- amorphous Zr97Ta3 oxide: ML-r²SCAN with HSE06's shift (remark: a learned potential made the glass; this method failed a lab check) estimated Tauc gap 5.00 eV
- amorphous Te41Nb31Bi14Ta14 oxide: ML-r²SCAN with HSE06's shift (remark: a learned potential made the glass; this method failed a lab check) estimated Tauc gap 3.76 eV